Estimates for ideal, clean interfaces

ML-predicted r2SCAN+rVV10 gives C2/m Ni₃Sn₄(001) deposited on P6/mmm LaCu₂(0001) a work of separation of 2.3 J/m².

ML-predicted r2SCAN+rVV10 predicts that Pnma NiGe(101) on Fd-3m HfW2(110) has a work of separation of 4.38 J/m².

ML-predicted r2SCAN+rVV10 gives Ia-3 La2O3(110) on P21/c LaTaO4(100) a work of separation of 2.06 J/m².

ML-predicted r2SCAN+rVV10 predicts that P21/c MoO2(010) on Pm-3m Pd3Sn(111) has a work of separation of 1.12 J/m².

ML-predicted r2SCAN+rVV10 gives P4/mbm V₃B₂(100) deposited on C2/c LuNbO₄(110) (remark: this method failed a lab check: work of separation) a work of separation of 2.01 J/m².

ML-predicted r2SCAN+rVV10 predicts that I4₁/a SrWO₄(101) deposited on Fdd2 PdF₄(110) has a work of separation of 0.71 J/m².

ML-predicted r2SCAN+rVV10 gives P6̄2m Pd₂Si(112̄1) deposited on I4̄3d Th₃P₄(110) (remark: this method failed a lab check: work of separation) a work of separation of 1.85 J/m².

ML-predicted r2SCAN+rVV10 gives Fm-3m YN(100) on P42/nmc ZrO2(001) a work of separation of 1.68 J/m².